Compound & Symmetry & Method & Mean longitudinal polar phonon [meV] \\
\hline
Cr2In2SiSb2O11 & Pnma & ML-DFT-r2SCAN & 54 \\
Ca$_{2}$ThSi$_{8}$O$_{20}$ & #205 & ML-DFT-r2SCAN & 69 \\
Mg$_{2}$CuSe$_{3}$ & #9 & ML-r²SCAN+rVV10 and r²SCAN & 34 \\
WSeS & P-6m2 & ML-r²SCAN+rVV10 and r²SCAN & 35 \\
Rb2NiH6 & Fm-3m & ML-DFT-r2SCAN & 28 \\
ScWN$_{3}$ & #40 & ML-DFT-r2SCAN & 79 \\
MgBi$_{2}$F$_{8}$ & #14 & ML-DFT-r2SCAN & 47 \\
LaScCrO$_{6}$ & #163 & ML-DFT-r2SCAN & 62 \\
Be4TeSe3 & Pmm2 & ML-r²SCAN+rVV10 and r²SCAN & 66 \\
tellurium trioxide & #63 & ML-DFT-r2SCAN & 75 \\
Na$_{2}$AgSb & #10 & ML-DFT-r2SCAN & 18 \\
Th(SeO$_{4}$)(OGa)$_{2}$ & #62 & ML-DFT-r2SCAN & 56 \\
PrZrO$_{2}$N & #14 & ML-DFT-r2SCAN & 70 \\
WOS & P63mc & ML-r²SCAN+rVV10 and r²SCAN & 58 \\
mercury thiogallate & #82 & ML-DFT-r2SCAN & 26 \\
BaPd$_{2}$O$_{3}$ & #166 & ML-DFT-r2SCAN & 27 \\